Q: What does ML-r²SCAN give for Bi3W on amorphous HfO2 (remark: a learned potential made the glass)?
A: The unrelaxed work of separation is 0.22 J/m².

Q: What does ML-r²SCAN give for Sn3Ni on amorphous SiO2 (remark: a learned potential made the glass)?
A: The unrelaxed work of separation is 0.04 J/m².

Q: What does ML-r²SCAN give for largely disordered Al3Ni on amorphous HfSiO4 (remark: a learned potential made the glass)?
A: The unrelaxed work of separation is 1.33 J/m².

Q: What does ML-r²SCAN give for largely disordered AlPd on amorphous HfO2, interfacial oxygen 2 nm⁻² (remark: a learned potential made the glass)?
A: The unrelaxed work of separation is 3.19 J/m².

Task: estimate the ML-r²SCAN result for crystalline Si3WC4 on amorphous HfO2, interfacial oxygen 2 nm⁻² (remark: a learned potential made the glass).
Answer: unrelaxed work of separation 3.34 J/m²

Q: What does ML-r²SCAN give for crystalline ZrC on amorphous ZrO2, interfacial oxygen 2 nm⁻² (remark: a learned potential made the glass)?
A: The unrelaxed work of separation is 4.15 J/m².

Task: estimate the ML-r²SCAN result for AuTi on amorphous ZrO2 (remark: a learned potential made the glass).
Answer: unrelaxed work of separation 3.03 J/m²

Task: estimate the ML-r²SCAN result for crystalline Nb3SnN4 on amorphous HfO2 with 2 O/nm² between them (remark: a learned potential made the glass).
Answer: unrelaxed work of separation 3.35 J/m²

Task: estimate the ML-r²SCAN result for crystalline ScTaC2 on amorphous ZrO2, interfacial oxygen 4.5 nm⁻² (remark: a learned potential made the glass).
Answer: unrelaxed work of separation 4.05 J/m²

Task: estimate the ML-r²SCAN result for crystalline ZrAlC2 on amorphous Al2O3, interfacial oxygen 7 nm⁻² (remark: a learned potential made the glass).
Answer: unrelaxed work of separation 1.93 J/m²

Task: estimate the ML-r²SCAN result for crystalline W3Rh on amorphous HfO2, interfacial oxygen 7 nm⁻² (remark: a learned potential made the glass).
Answer: unrelaxed work of separation 2.36 J/m²

Q: What does ML-r²SCAN give for ScNb on amorphous Al2O3 (remark: a learned potential made the glass)?
A: The unrelaxed work of separation is 4.03 J/m².

Q: What does ML-r²SCAN give for crystalline Ta3ScN4 on amorphous Al2O3 with 4.5 O/nm² between them (remark: a learned potential made the glass)?
A: The unrelaxed work of separation is 4.26 J/m².

Q: What does ML-r²SCAN give for crystalline IrPt on amorphous Al2O3 with 2 O/nm² between them (remark: a learned potential made the glass)?
A: The unrelaxed work of separation is 1.46 J/m².

Q: What does ML-r²SCAN give for NbBe on amorphous HfO2 (remark: a learned potential made the glass)?
A: The unrelaxed work of separation is 3.17 J/m².

Q: What does ML-r²SCAN give for Au3V on amorphous HfO2 (remark: a learned potential made the glass)?
A: The unrelaxed work of separation is 1.26 J/m².